crystalline HfWC$_{2}$/hafnium silicate
functional: ML-r2SCAN
remark: a learned potential made the glass; this method failed a lab check
effective work function: 4.25 eV

hexagonal IrSn (No. 174), neutral vacant Ir site (Va$_{Ir}$), μ_Ir at the Ir-rich limit
functional: ML-r2SCAN
formation enthalpy: 0.41 eV

orthorhombic Sr$_{7}$Cu$_{8}$MnO$_{16}$ (No. 25)
functional: ML-r²SCAN+U
shear modulus: 53 GPa

monoclinic Hg$_{3}$Mn(BF$_{4}$)$_{8}$ (No. 10)
functional: ML-HSE06
estimated band-gap energy: 3.79 eV

La2Y3Al2Fe5Co3 (Imma), (101) surface
functional: ML-r2SCAN
E$_{vac}$ − E$_{F}$: 2.82 eV

orthorhombic hafnium pyrovanadate (No. 58)
functional: ML-r2SCAN
CBM effective mass: 1.26 m₀

copper(100)/Pt$_{2}$Ge(11$\bar{2}$1) stack
functional: ML-r²SCAN+rVV10
remark: this method failed a lab check
work per unit area to separate the interface into two free surfaces: 3.14 J m-2

glassy Ge-Zr-Si-O (cation ratio Ge:Zr:Si = 61:21:18)
functional: ML-r²SCAN+rVV10
remark: a learned potential made the glass
formation energy: -2.31 eV/atom

Mg2HfSnN4 (I-4), (211) surface
functional: ML-r²SCAN+rVV10
ionization potential (IP): 4.24 eV

triclinic Au$_{3}$Ho(NO$_{2}$)$_{4}$(NO$_{3}$)$_{16}$ (No. 2), (10$\bar{2}$) surface plane
functional: ML-r²SCAN+rVV10
remark: 4f levels left out
ionization potential (IP): 8.01 eV

monoclinic NaCu$_{3}$Se$_{2}$ (No. 12)
functional: ML-r2SCAN
CBM effective mass: 0.169 m₀

ReCo3Al4 (Pm)
functional: ML-r²SCAN, quasi-harmonic to first order
mean linear thermal expansion coefficient at room temperature from r2SCAN: 9.3 10⁻⁶/K

LaAl$_{0.5}$Sc$_{0.5}$O$_{3}$/K$_{0.5}$Na$_{0.5}$NbO$_{3}$ heterojunction on a (001) Ba$_{0.5}$Pb$_{0.5}$HfO$_{3}$ substrate
functional: an ML model of a dielectric-dependent hybrid + SOC
remark: this method failed a lab check
conduction band step from LaAl$_{0.5}$Sc$_{0.5}$O$_{3}$ to K$_{0.5}$Na$_{0.5}$NbO$_{3}$: -3.02 eV

hexagonal TiAlGa (No. 186), paired Al-on-Ti and Ti-on-Al antisites, charge: 0
functional: ML-r2SCAN
ΔE for site exchange of a nearby atom pair: 1.60 eV

In0.6875Ga0.3125As/In0.125Al0.875As on GaAs0.5Sb0.5(110)
functional: ML-HSE06 + SOC
remark: this method failed a lab check
conduction band step from In$_{0.6875}$Ga$_{0.3125}$As to In$_{0.125}$Al$_{0.875}$As: 0.86 eV

amorphous Sb77Mg23 oxide
functional: ML-r2SCAN
remark: a learned potential made the glass
estimated band gap including tail states: 2.54 eV